* Rh, isolated Ba solute atom: ML-r²SCAN heat of solution from its element 4.06 eV